Machine-learning estimates, not calculations

According to ML-estimated r2SCAN+rVV10, monoclinic ZrO2(11-1) on cubic BAs(100) has an interfacial work of separation of 1.6 J m⁻².

According to ML-estimated r2SCAN+rVV10, Cmcm Zr3AlN(021) on Im-3m Na(110) has an interfacial work of separation of 1.2 J m⁻².

According to ML-estimated r2SCAN+rVV10, Ag(001) on Y-ended YB2(11−21) (aluminium diboride structure) (remark: this method has passed no lab check, and failed one on pairs that react) has an interfacial work of separation of 1.9 J m⁻².

At the ML-estimated r2SCAN+rVV10 level, CoAl(110) on CaMoO4(112) (scheelite structure) (remark: this method failed a lab check: a work of adhesion's change between two substrates) shows an interfacial work of separation of 0.8 J m⁻².

At the ML-estimated r2SCAN+rVV10 level, trigonal Ti2O(10-10) on cubic CsAu(110) (remark: this method failed a lab check: work of separation) shows an interfacial work of separation of 1.6 J m⁻².

At the ML-estimated r2SCAN+rVV10 level, hexagonal AlB2(0001) on cubic ZnS(111)A (remark: this method failed a lab check: work of separation) shows an interfacial work of separation of 1 J m⁻².

According to ML-estimated r2SCAN+rVV10, Pm-3n Nb3Pt(100) on P63/mmc TiSe(10-10) has an interfacial work of separation of 2.8 J m⁻².

According to ML-estimated r2SCAN+rVV10, Pm-3m MgPd(100) on P4/mmm SrNb4O6(001) has an interfacial work of separation of 1.4 J m⁻².

According to ML-estimated r2SCAN+rVV10, Ce(001) on MgO(001) (rock salt structure) (remark: this method failed a lab check: a work of adhesion's change between two substrates) has an interfacial work of separation of 0.8 J m⁻².

According to ML-estimated r2SCAN+rVV10, Al3Sc(111) on TiO2-ended SrTiO3(001) (cubic perovskite structure) (remark: this method failed a lab check: a work of adhesion's change between two substrates) has an interfacial work of separation of 1.5 J m⁻².

At the ML-estimated r2SCAN+rVV10 level, orthorhombic AuSn4(010) on cubic BP(100) (remark: this method failed a lab check: work of separation) shows an interfacial work of separation of 1.9 J m⁻².

According to ML-estimated r2SCAN+rVV10, hexagonal Be(0001) on hexagonal Pt2Ge(10-11) has an interfacial work of separation of 3.3 J m⁻².